| compound | symmetry | system | theory | result |
|---|---|---|---|---|
| SrV2(P2O7)2 | No. 42 | at 300 K | ML-r2SCAN+U | lattice thermal conductivity without isotope scattering 2.3 W/m-K |
| CaSbO3 | R3 | - | ML-r²SCAN | Tr(κL)/3 of the isotopically pure material at 300 K (BTE, r2SCAN functional) 3.2 W/m-K |